ML estimates for possibly hypothetical materials

- Pd2MgSn (space group Imma, #74): ML-r²SCAN CIELAB lightness 70.4
- SrAgMg4 (space group Cmcm): ML-r²SCAN CIELAB lightness 89.8
- PdWGa6 (space group P4/mmm, #123): ML-r²SCAN CIELAB lightness 77.3
- Sc6Al3GaNi2 (space group P-4): ML-r²SCAN CIELAB lightness 77.5